Formula, Method, Remark, Electron barrier from the first layer into the second layer [eV]
KTa0.5Sb0.5O3/PbHf0.5Ti0.5O3 on CaZr0.75Ti0.25O3(001), an ML model of a dielectric-dependent hybrid+SOC, this method failed a lab check, -0.49